Approximate values from a learned model for known or invented materials (not first-principles results)

Formula; Symmetry; System; Method; Remark; Result
V2O5; #12; substitutional hafnium on the vanadium site; an ML model of the study of a defect (r²SCAN+rVV10, against HSE06's band edges); further charges may be stable; defect formation energy at mid-gap under the most favorable growth conditions 2.29 eV
MgIn2TiO6; #146; substitutional lithium on the magnesium site, at the chemical potential limit most favorable to the defect; ML-r²SCAN with HSE06 band edges; further charges may be stable; formation energy with the Fermi level at midgap 0.70 eV
TlAl2As3; #9; substitutional titanium on the aluminum site, at the chemical potential limit most favorable to the defect; ML-r²SCAN with HSE06 band edges; further charges may be stable; formation energy with the Fermi level at midgap 1.50 eV
InNbO4; Pbcn; Cr on Nb's site, in the growth that favours it most; ML-r²SCAN with HSE06 band edges; further charges may be stable; formation energy with the Fermi level at midgap 0.49 eV
LuNb3O6; #182; oxygen self-interstitial, at the chemical potential limit most favorable to the defect; ML-r²SCAN with HSE06 band edges; further charges may be stable; formation energy with the Fermi level at midgap 2.42 eV
Ba3Al2As4; #15; oxygen interstitial; an ML model of the study of a defect (r²SCAN+rVV10, against HSE06's band edges); further charges may be stable; defect formation energy at mid-gap under the most favorable growth conditions 1.42 eV
MgAl3PTe4; #1; aluminum on the tellurium site, at the chemical potential limit most favorable to the defect; ML-r²SCAN+rVV10 with HSE06 band edges; further charges may be stable; formation energy with the Fermi level at midgap 2.92 eV
CaBi6Nb4O20; #2; vacant calcium site, at the chemical potential limit most favorable to the defect; ML-r²SCAN with HSE06 band edges; further charges may be stable; formation energy with the Fermi level at midgap 0.39 eV
LiBiSe2; #164; substitutional fluorine on the selenium site, at the chemical potential limit most favorable to the defect; ML-r²SCAN with HSE06 band edges; further charges may be stable; formation energy with the Fermi level at midgap 0.93 eV
YSc3O6; #206; substitutional chlorine on the oxygen site, at the chemical potential limit most favorable to the defect; ML-r²SCAN with HSE06 band edges; further charges may be stable; formation energy with the Fermi level at midgap 0.37 eV
InGa2Sb3; #9; substitutional titanium on the indium site, at the chemical potential limit most favorable to the defect; ML-r²SCAN+rVV10 with HSE06 band edges; further charges may be stable; formation energy with the Fermi level at midgap 1.71 eV
Sr6Yb2As2Te5; #166; substitutional vanadium on the ytterbium site, at the chemical potential limit most favorable to the defect; ML-r²SCAN with HSE06 band edges; further charges may be stable; formation energy with the Fermi level at midgap 1.35 eV
Zn4O(AsO4)2; #14; substitutional chlorine on the oxygen site, at the chemical potential limit most favorable to the defect; ML-r²SCAN with HSE06 band edges; further charges may be stable; formation energy with the Fermi level at midgap 0.70 eV
SrCa2ZnTe2Se2; P-1; Pd on Ca's site, in the growth that favours it most; ML-r²SCAN with HSE06 band edges; further charges may be stable; formation energy with the Fermi level at midgap 1.16 eV
CsRb2PaO4; #12; substitutional barium on the rubidium site, at the chemical potential limit most favorable to the defect; ML-r²SCAN with HSE06 band edges; further charges may be stable; formation energy with the Fermi level at midgap -0.44 eV
Cu2S; #96; substitutional phosphorus on the sulfur site, at the chemical potential limit most favorable to the defect; ML-r²SCAN with HSE06 band edges; further charges may be stable; formation energy with the Fermi level at midgap 0.71 eV
SrSc2O4; #14; oxygen self-interstitial, at the chemical potential limit most favorable to the defect; ML-r²SCAN with HSE06 band edges; further charges may be stable; formation energy with the Fermi level at midgap 0.86 eV
Al2S3; P61; Al vacancy, in the growth that favours it most; ML-r²SCAN with HSE06 band edges; further charges may be stable; formation energy with the Fermi level at midgap 1.15 eV
ordered Sr0.5Ca0.5O; #141; substitutional iridium on the strontium site, at the chemical potential limit most favorable to the defect; ML-r²SCAN with HSE06 band edges; further charges may be stable; formation energy with the Fermi level at midgap 2.37 eV
Cu3VTe4; #215; substitutional nitrogen on the tellurium site, at the chemical potential limit most favorable to the defect; ML-r²SCAN+rVV10 with HSE06 band edges; further charges may be stable; formation energy with the Fermi level at midgap 2.09 eV
Al2Si4O11; #2; substitutional lithium on the oxygen site, at the chemical potential limit most favorable to the defect; ML-r²SCAN+rVV10 with HSE06 band edges; further charges may be stable; formation energy with the Fermi level at midgap 1.45 eV
RbP8; P-1; O on P's site, in the growth that favours it most; ML-r²SCAN with HSE06 band edges; further charges may be stable; formation energy with the Fermi level at midgap 1.80 eV
Ag2CuPS4; #82; copper self-interstitial; an ML model of the study of a defect (r²SCAN+rVV10, against HSE06's band edges); further charges may be stable; defect formation energy at mid-gap under the most favorable growth conditions 1.52 eV
Rb2CeW3O12; R-3m; Au on O's site, in the growth that favours it most; ML-r²SCAN with HSE06 band edges; further charges may be stable; formation energy with the Fermi level at midgap 1.47 eV